Properties predicted by machine learning:

[ML-r²SCAN] intermetallic ScHf3Ir4 (Pmmm, no. 47): ħω_p = 5.51 eV
[ML-r2SCAN+U and HSE06] NiFeGaO4 (nickel iron gallium oxide) (Imma, no. 74): static dielectric constant κ = 11.7
[ML-r2SCAN with HSE06 band edges] Ca2ZrTiSi2O10 (P-1, no. 2), Al-on-Ti substitution (remark: further charges may be stable): transition level ε(-/0) measured from the VBM = 1.50 eV
[ML-r2SCAN+rVV10] La30Sc5Ga4Si6 (lanthanum scandium gallium silicide) (P-6m2, no. 187): ħω_p = 1.45 eV
[ML-r2SCAN with hybrid band edges] amorphous Be0.9Ti0.1O1.1 on GaN (remark: a learned potential made the glass; this method failed a lab check): conduction band offset (barrier for electrons) = 2.03 eV
[ML-r²SCAN] Cd2SeTe(110)/PtCoO2 interface: energy per unit interface area = -1.00 J m⁻²
[ML-r2SCAN+U] Li6MnO4 (lithium manganese oxide) (P4_2/nmc, no. 137): shear modulus μ = 60 GPa
[ML-HSEsol] NaCuPaSe3 (sodium copper protactinium selenide) (Cmcm, no. 63): high-frequency dielectric constant = 6.22
[ML-r2SCAN+rVV10] P12H8FeAs10 (P-1, no. 2) (remark: without LO-TO splitting): highest phonon wavenumber at q = 0 (without LO–TO splitting) = 2342 cm⁻¹
[ML-r²SCAN] Ni2CoS6 (nickel cobalt sulfide) (P-3, no. 147), Co–Ni exchange defect, charge: 0: E_f (close antisite pair) = 0.39 eV
[ML-GGA-PBEsol] Li5ScZn2 (R-3m): intrinsic resistivity at 300 K = 25.1 μΩ-cm
[ML-r2SCAN with HSE06 band edges] BiNbO4 (bismuth niobium oxide) (P-1, no. 2), F-on-O substitution (remark: further charges may be stable): transition level ε(0/+) measured from the VBM = 3.24 eV